Machine-learning estimates, not calculations

wurtzite gallium mononitride, migration of the W interstitial, q = +1 by estimated r²SCAN => migration barrier 1.19 eV
diamond-cubic elemental silicon, migration of the Mn interstitial, q = -1 by estimated r²SCAN => migration barrier 0.79 eV